Machine-learning estimates, not calculations

When cubic Ir(100) on rhombohedral La4Ti3O12(01-12) is calculated with ML-predicted r²SCAN+rVV10 (remark: this method failed a lab check: work of separation), the work of separation is 1.42 J/m².
We ran ML-predicted r²SCAN+rVV10 on face-centered cubic Ag(100) on chalcopyrite MgGeP2(110) (remark: this method failed a lab check: work of separation) and found that its work of separation is 1.34 J/m².
When cubic Ge(110) on hexagonal InGaO3(0001) is calculated with ML-predicted r²SCAN+rVV10, the work of separation is 1.56 J/m².
When orthorhombic Zr2Se(010) on monoclinic TaSe3(10-1) is calculated with ML-predicted r²SCAN+rVV10, the work of separation is 2.81 J/m².
When Pa-3 RuTe2(100) on I4/mmm Ba2SnO4(001) is calculated with ML-predicted r²SCAN+rVV10, the work of separation is 0.39 J/m².
We ran ML-predicted r²SCAN+rVV10 on P6/mmm AlB2(10-12) on Fm-3m RbH(110) (remark: this method failed a lab check: work of separation) and found that its work of separation is 0.62 J/m².
We ran ML-predicted r²SCAN+rVV10 on tetragonal Dy2O2Te(101) on rhombohedral RbPrSe2(0001) and found that its work of separation is 0.43 J/m².
We ran ML-predicted r²SCAN+rVV10 on Pm-3m NbRh3(111) on P-62m TaN(11-20) and found that its work of separation is 3.18 J/m².
We ran ML-predicted r²SCAN+rVV10 on TaN(10-10) (P-62m) on TiAl3-type NbGa3(101) and found that its work of separation is 3.4 J/m².
We ran ML-predicted r²SCAN+rVV10 on litharge-structured SnO(001) covered by CuPd(110) (remark: this method failed a lab check: a work of adhesion's change between two substrates) and found that its work of separation is 1.81 J/m².
When orthorhombic NiSi(111) on bcc Cs(100) is calculated with ML-predicted r²SCAN+rVV10, the work of separation is 1.16 J/m².
When monoclinic NbAs2(001) on tetragonal K2PdCl4(111) is calculated with ML-predicted r²SCAN+rVV10 (remark: this method failed a lab check: work of separation), the work of separation is 1.56 J/m².